Surrogate-model predictions

TaN (P-6m2), Cl migration by the vacancy mechanism, WC-type, on N's site, paired with a vacancy of N by surrogate r2SCAN meta-GGA → migration barrier 4.55 eV
tetragonal zirconia (P42/nmc), S hopping between interstitial positions, q = -2 by estimated HSE06 hybrid DFT → migration barrier 1.2 eV
rhombohedral lanthanum aluminate (R-3c), Cr hopping between interstitial positions, q = +2 by ML-r2SCAN meta-GGA → migration barrier 1.65 eV
4H-silicon carbide (P63mc), diffusion of the N_Si-v_Si complex, q = +3 by surrogate HSE06 hybrid DFT → migration barrier 6.69 eV
monoclinic hafnium oxide (P21/c), diffusion of the Se_O-v_O complex, q = 0 by estimated HSE06 hybrid DFT → migration barrier 3.3 eV
diamond-cubic silicon (Fd-3m), Mn hopping between interstitial positions, q = +2 by ML-HSE06 hybrid DFT → migration barrier 0.75 eV
ZnSe (F-43m), Ba migration by the vacancy mechanism, zinc-blende, on Zn's site, paired with a vacancy of Zn, charge -2 by surrogate r2SCAN meta-GGA → migration barrier 1.87 eV
Si3N4 (P63/m), Te migration by the vacancy mechanism, β-phase, on N's site, paired with a vacancy of N, charge +2 by surrogate r2SCAN meta-GGA → migration barrier 4.98 eV
La2O3 (P-3m1), Te migration by the vacancy mechanism, hexagonal, on O's site, paired with a vacancy of O, charge -2 by ML-r2SCAN meta-GGA → migration barrier 3.25 eV
zinc-blende ZnS (F-43m), diffusion of the F_S-v_S complex, q = +1 by ML-predicted HSE06 hybrid DFT → migration barrier 2.68 eV
YF3 (Pnma), W migration by the interstitial mechanism, orthorhombic, charge +6 by ML-estimated r2SCAN meta-GGA → migration barrier 2.78 eV
TiO2 (P42/mnm), W migration by the interstitial mechanism, rutile, charge +2 by estimated HSE06 hybrid DFT → migration barrier 1.83 eV
zinc-blende aluminum arsenide (F-43m), He hopping between interstitial positions, q = 0 by surrogate r2SCAN meta-GGA → migration barrier 0.83 eV
rhombohedral lithium tantalate (R3c), Pt hopping between interstitial positions, q = +2 by ML-predicted r2SCAN meta-GGA → migration barrier 2.22 eV
CaF2 (Fm-3m), Nb migration by the vacancy mechanism, fluorite-type, on Ca's site, paired with a vacancy of Ca, charge +1 by estimated HSE06 hybrid DFT → migration barrier 2.66 eV
tetragonal strontium titanate (I4/mcm), Se hopping between interstitial positions, q = +2 by ML-predicted r2SCAN meta-GGA → migration barrier 1.16 eV
Cu2O (Pn-3m), Ru migration by the interstitial mechanism, cuprite, charge +3 by ML-HSE06 hybrid DFT → migration barrier 0.92 eV
zinc-blende gallium arsenide (F-43m), S hopping between interstitial positions, q = +1 by ML-estimated r2SCAN meta-GGA → migration barrier 1.04 eV
rock-salt magnesium oxide (Fm-3m), diffusion of the Lu_Mg-v_Mg complex, q = -1 by surrogate r2SCAN meta-GGA → migration barrier 3.12 eV
zircon-type ZrSiO4 (I41/amd), Ca hopping between interstitial positions, q = +2 by estimated HSE06 hybrid DFT → migration barrier 0.3 eV
zinc-blende boron arsenide (F-43m), Sb hopping between interstitial positions, q = 0 by surrogate r2SCAN meta-GGA → migration barrier 1.36 eV
wurtzite aluminum nitride (P63mc), Ti hopping between interstitial positions, q = +4 by ML-predicted HSE06 hybrid DFT → migration barrier 2.23 eV
ZnTe (F-43m), Ge migration by the interstitial mechanism, zinc-blende, charge +1 by ML-HSE06 hybrid DFT → migration barrier 0.66 eV
zircon-type hafnium silicate (I41/amd), N hopping between interstitial positions, q = -1 by ML-r2SCAN meta-GGA → migration barrier 1.27 eV
Si2N2O (Cmc21), Sn migration by the interstitial mechanism, orthorhombic, charge +2 by ML-r2SCAN meta-GGA → migration barrier 0.92 eV
bixbyite scandium oxide (Ia-3), F hopping between interstitial positions, q = -1 by ML-estimated r2SCAN meta-GGA → migration barrier 1.52 eV
rutile tin dioxide (P42/mnm), Ta hopping between interstitial positions, q = +2 by estimated HSE06 hybrid DFT → migration barrier 1.83 eV
wurtzite beryllium oxide (P63mc), diffusion of the C_O-v_O complex, q = 0 by surrogate HSE06 hybrid DFT → migration barrier 3.25 eV
In2O3 (Ia-3), Br migration by the interstitial mechanism, bixbyite, charge +3 by surrogate r2SCAN meta-GGA → migration barrier 1.45 eV
β-gallium oxide (C2/m), Pt hopping between interstitial positions, q = +1 by ML-estimated HSE06 hybrid DFT → migration barrier 0.57 eV
α-quartz silica (P3221), B hopping between interstitial positions, q = +1 by surrogate HSE06 hybrid DFT → migration barrier 1.69 eV
rock-salt titanium nitride (Fm-3m), diffusion of the Sn_N-v_N complex by ML-estimated r2SCAN meta-GGA → migration barrier 3.93 eV